Machine-learning estimates, not calculations

zincblende AlAs (F4̄3m), diffusion of interstitial Si, singly negative by surrogate DFT (r2SCAN) → migration barrier 0.97 eV
orthorhombic Si₂N₂O (Cmc2₁), vacancy-assisted diffusion of substitutional Cl on N sites, triply positive by surrogate DFT (r2SCAN) → migration barrier 4.36 eV
zincblende CdTe (F4̄3m), vacancy-assisted diffusion of substitutional C on Te sites, net charge 0 by surrogate DFT (r2SCAN) → migration barrier 1.75 eV
diamond-cubic Si (Fd3̄m), vacancy-assisted diffusion of substitutional Ga on Si sites, singly positive by ML-predicted DFT (r2SCAN) → migration barrier 1.66 eV
rutile GeO₂ (P4₂/mnm), diffusion of interstitial B, singly positive by surrogate DFT (r2SCAN) → migration barrier 1.6 eV
C54 TiSi₂ (Fddd), vacancy-assisted diffusion of substitutional Nb on Si sites by estimated DFT (r2SCAN) → migration barrier 1.54 eV
ordered zincblende Si₀.₅Ge₀.₅ (F4̄3m), diffusion of interstitial Ta, doubly positive by ML-predicted hybrid DFT (HSE06) → migration barrier 2.17 eV
Al2O3 (C2/m), Si migration by the interstitial mechanism, θ-phase, charge +2 by estimated DFT (r2SCAN) → migration barrier 0.94 eV
zincblende ZnTe (F4̄3m), diffusion of interstitial Au, singly positive by ML-predicted hybrid DFT (HSE06) → migration barrier 0.36 eV
rutile TiO₂ (P4₂/mnm), diffusion of interstitial Sn, doubly positive by ML-DFT (r2SCAN) → migration barrier 1.4 eV
rhombohedral LaAlO₃ (R3̄c), diffusion of interstitial Mo, net charge +4 by ML-estimated hybrid DFT (HSE06) → migration barrier 2.35 eV
fluorite-type CoSi₂ (Fm3̄m), vacancy-assisted diffusion of substitutional In on Si sites by estimated DFT (r2SCAN) → migration barrier 2.46 eV